Surrogate-model predictions

As at a Se site paired with an extra, interstitial Co atom in cubic ZnSe was studied in ML-HSE06, where its fixed-charge binding energy for As_Se(0) + Co_i(+2) → As_Se–Co_i(+2) equals 0.69 eV.
Se on O's site next to interstitial K in alpha-quartz GeO2 (space group P3121) was studied in surrogate HSE06 (remark: shallow levels aren't counted), where its +1/-1 level, VBM-referenced equals 4.63 eV.
Be on the Si site paired with Br at an O site in alpha-quartz SiO2 (space group P3221) was studied in estimated HSE06, where its binding energy for E_F pinned at the valence band's top equals 2.5 eV.
The nearest-neighbour configuration of substitutional Al on the Si site and Ag at a site normally held by Si in 4H-SiC was studied in ML-HSE06, where its pair binding energy (Ag_Si(0) + Al_Si(-1) → Ag_Si–Al_Si(-1)) equals 0.1 eV.
Within estimated r2SCAN, Pd in interstitial configuration in the 0 charge state in Ga2O3 (β-phase) is found to have a migration enthalpy of 0.4 eV.
Within surrogate HSE06, F on O's site next to Si on O's site in tetragonal SrTiO3 is found to have a binding energy (positive if they attract) (F_O(+1) + Si_O(-1) → F_O–Si_O(0)) of 0.1 eV.
Within ML-HSE06, interstitial Cu next to interstitial vanadium (V, which isn't a vacancy) in zinc-blende GaAs (space group F-43m) is found to have a pair binding energy (energy cost of separating the pair) for neutral defects of 0.78 eV.
Within ML-predicted HSE06, Ca on Hf's site next to Cu on Hf's site in polar orthorhombic HfO2 is found to have a fixed-charge binding energy for Ca_Hf(-2) + Cu_Hf(0) → Ca_Hf–Cu_Hf(-2) of 1 eV.
Bi in place of one Si atom next to an extra, interstitial Cr atom in SiGe, ordered as zinc blende (the real alloy is random) was studied in estimated HSE06 (remark: shallow levels aren't counted), where its distance of the +2/+1 level below the conduction band equals 0.69 eV.
La migration by the interstitial mechanism in SnO (space group P4/nmm) (tetragonal, charge +3) was studied in ML-estimated r2SCAN, where its migration enthalpy equals 1.14 eV.
Within surrogate HSE06, C occupying one As site and Mn occupying one Al site side by side in zinc-blende AlAs is found to have a reaction energy gain for C_As(-1) + Mn_Al(-1) → C_As–Mn_Al(-2) of -0.41 eV.
A single As atom replacing O immediately neighbouring Ta substituting for Be in wurtzite BeO was studied in estimated HSE06 (remark: shallow levels aren't counted), where its CBM-referenced depth of ε(+2/+1) equals 5.36 eV.
The In_W-V_W complex in 2H-WSe2 was studied in estimated HSE06 (remark: shallow levels aren't counted), where its (0/-1) level measured from the valence band maximum equals 0.43 eV.
Within ML-predicted HSE06, the 1NN complex of Te on the O sublattice with Ta on the Al sublattice in sapphire (Al2O3) (remark: shallow levels aren't counted) is found to have a +2/+1 ionization level above the VBM of 4.74 eV.
Within estimated HSE06, B replacing a Si atom paired with S substituting for O in orthorhombic Si2N2O is found to have an energy released by the reaction B_Si(0) + S_O(+1) → B_Si–S_O(+1) of 2.65 eV.
Within surrogate HSE06, the B_Zr-Cl_i complex in ZrSiO4 (space group I41/amd) (remark: shallow levels aren't counted) is found to have a transition level for +3/+2 relative to the VBM of 0.11 eV.
Within ML-estimated HSE06, Ag occupying one Si site immediately neighbouring the Zr_Si substitutional defect in β-Si3N4 is found to have a pair binding energy at total charge 0 of 0.34 eV.
Within estimated HSE06, N on O's site next to a vacancy of Hf in HfZrO4 (space group Pc) (an ordered alloy) is found to have a reaction energy gain for N_O(+3) + v_Hf(0) → N_O–v_Hf(+3) of 5.52 eV.
Within ML-r2SCAN, tin migration by the vacancy mechanism in TaC (space group Fm-3m) (rock-salt, on Ta's site, paired with a vacancy of Ta) is found to have a diffusion barrier of 4.7 eV.
Ti occupying one Zr site as a nearest neighbour of In substituting for Zr in baddeleyite (ZrO2) was studied in estimated HSE06 (remark: shallow levels aren't counted), where its transition level for +1/0 relative to the VBM equals 0.49 eV.
Within ML-estimated HSE06, the nearest-neighbour pair of Au at a site normally held by Ge and Si on the Ge sublattice in germanium is found to have an energy released by the reaction Au_Ge(-1) + Si_Ge(0) → Au_Ge–Si_Ge(-1) of -0.02 eV.
Within ML-HSE06, a missing phosphorus atom beside substitutional germanium on the indium sublattice in zinc-blende InP (remark: shallow levels aren't counted) is found to have a +2/0 thermodynamic level below the CBM of 0.6 eV.
Within ML-predicted r2SCAN, the +2 state of interstitial He atoms in CdTe (space group F-43m) (zinc-blende) is found to have a migration barrier of 0.65 eV.
Within ML-r2SCAN, In_i [0] in Si (space group Fd-3m) (diamond-cubic) is found to have a kinetic barrier to long-range diffusion of 1.33 eV.
F on S's site next to Ga on Zn's site in cubic ZnS was studied in surrogate HSE06 (remark: shallow levels aren't counted), where its position of the +2/0 level above the VBM equals 1.9 eV.
S on W's site next to interstitial vanadium (V, which isn't a vacancy) in 2H-WS2 (space group P63/mmc) was studied in ML-estimated HSE06 (remark: shallow levels aren't counted), where its transition level above valence band (0/-1) equals 1.46 eV.
The Ca_In-Zr_Ga complex in InGaZnO4 (space group P2/m) (an ordered alloy) was studied in estimated HSE06, where its binding energy (positive if they attract) (between neutral defects) equals 2.95 eV.
Within ML-predicted HSE06, substitutional Fe on the Al sublattice next to an extra, interstitial O atom in wurtzite AlN is found to have a fixed-charge binding energy (q = +1) of 0.51 eV.
Within estimated HSE06, a complex of As at a N site and Te in place of one N atom in wurtzite GaN (remark: shallow levels aren't counted) is found to have a +3/+2 level below the conduction band minimum of 2.67 eV.
Within ML-predicted HSE06, carbon in place of one nitrogen atom next to strontium in place of one boron atom in BN (space group F-43m) is found to have a stabilization energy of the pair in C_N(-1) + Sr_B(0) → C_N–Sr_B(-1) of 0.44 eV.
La on Mo's site next to Ta on Mo's site in 2H-MoS2 (space group P63/mmc) was studied in ML-predicted HSE06, where its pair binding energy at total charge +1 equals 0.58 eV.
Vacancy-mediated Cu diffusion in Ru (space group P63/mmc) (hcp, on Ru's site, paired with a vacancy of Ru) was studied in ML-r2SCAN, where its migration barrier equals 2.08 eV.